Machine-learning estimates, not calculations

PtTe (0001)/MnIr (101) interface / surrogate r²SCAN+rVV10 / ideal work of separation 1.7 J m⁻²
ZrS (001)/Ti$_{3}$Al (10$\bar{1}$0) interface / surrogate r²SCAN+rVV10 / ideal work of separation 2.3 J m⁻²
I4/m Zr5Te4(110) on I4/mcm RbN3(101) / surrogate r²SCAN+rVV10 (remark: this method failed a lab check: work of separation) / ideal work of separation 0.6 J m⁻²
Gd$_{3}$BiO$_{3}$ (100)/ZnSnP$_{2}$ (110) interface / surrogate r²SCAN+rVV10 / ideal work of separation 1.3 J m⁻²
Ca (100)/AlN (10$\bar{1}$0) interface / surrogate r²SCAN+rVV10 (remark: this method failed a lab check: work of separation) / ideal work of separation 1.7 J m⁻²
TaRu (101)/bcc W (110) interface / surrogate r²SCAN+rVV10 / ideal work of separation 6.2 J m⁻²
Fe$_{4}$N (110)/ScGe (001) interface / surrogate r²SCAN+rVV10 / ideal work of separation 2.9 J m⁻²
I4/mcm Fe2B(211) on Pm-3m LaPb3(110) / surrogate r²SCAN+rVV10 / ideal work of separation 2 J m⁻²
YB$_{12}$ (110)/MgPd (110) interface / surrogate r²SCAN+rVV10 / ideal work of separation 2.9 J m⁻²
Pd$_{2}$Si (11$\bar{2}$1)/IrAs$_{3}$ (110) interface / surrogate r²SCAN+rVV10 (remark: this method failed a lab check: work of separation) / ideal work of separation 2.1 J m⁻²
Ta (110)/Bi$_{4}$Se$_{3}$ (0001) interface / surrogate r²SCAN+rVV10 / ideal work of separation 3.1 J m⁻²
La(111) on La2SiO5(−101) (X1 oxyorthosilicate structure) / surrogate r²SCAN+rVV10 (remark: this method failed a lab check: a work of adhesion's change between two substrates) / ideal work of separation 1.2 J m⁻²
Nb$_{5}$Te$_{4}$ (110)/fcc Co (110) interface / surrogate r²SCAN+rVV10 / ideal work of separation 2 J m⁻²
cubic TaN (100)/FeNi$_{3}$ (100) interface / surrogate r²SCAN+rVV10 / ideal work of separation 3.5 J m⁻²
I4/mmm Rb2HgO2(101) on Pm-3m CsAu(110) / surrogate r²SCAN+rVV10 / ideal work of separation 0.4 J m⁻²
NiSb (0001)/YPd$_{3}$ (111) interface / surrogate r²SCAN+rVV10 / ideal work of separation 3.1 J m⁻²
Hf (0001)/LaCuO$_{3}$ (01$\bar{1}$2) interface / surrogate r²SCAN+rVV10 / ideal work of separation 8.9 J m⁻²
TiAl (101)/TiSi (001) interface / surrogate r²SCAN+rVV10 / ideal work of separation 3.1 J m⁻²
ZrSi (001)/Bi$_{2}$Ir$_{2}$O$_{7}$ (110) interface / surrogate r²SCAN+rVV10 / ideal work of separation 3.8 J m⁻²
Ge$_{3}$N$_{4}$ (10$\bar{1}$0)/orthorhombic BaTiO$_{3}$ (010) interface / surrogate r²SCAN+rVV10 / ideal work of separation 1.9 J m⁻²
Fm-3m Pd(110) on Fm-3m GeTe(110) / surrogate r²SCAN+rVV10 (remark: this method failed a lab check: work of separation) / ideal work of separation 3 J m⁻²
CrB (010)/AlGaAs$_{2}$ (100) [zincblende (110)] interface / surrogate r²SCAN+rVV10 (remark: this method failed a lab check: work of separation) / ideal work of separation 2.9 J m⁻²
FeSn (20$\bar{2}$1)/IrSi (101) interface / surrogate r²SCAN+rVV10 / ideal work of separation 2.4 J m⁻²
TiB$_{2}$ (0001)/Zr$_{3}$GeO$_{8}$ (001) interface / surrogate r²SCAN+rVV10 (remark: this method failed a lab check: work of separation) / ideal work of separation 4.6 J m⁻²